Estimates, from a fitted model

# ML-estimated Vickers hardness [gigapascals]; ML-estimated volume per atom [Å³]; ML-estimated shear modulus [gigapascals]; ML-estimated Debye temperature θ_D [K]; ML-estimated linear thermal expansion coefficient [10⁻⁶/K]
Li2MgGe is 3.2 16.82 36 463 23.4
Co0.9Ti0.1Pd is 2.7 13.27 69 351 14.6
V5PB2 is 18 11.01 160 732 8.5
YbSnAu0.2Mo0.8 is 3.5 22.1 43 225 12.7
Y2Cu3Sb3S5 is 3.0 21.7 29 269 11.2
Hf3N2 is 14 13.81 130 391 6.7
Pt4WC4 is 11 12.07 80 295 7.0
AlCoRuCl is 4.4 15.49 40 302 13.8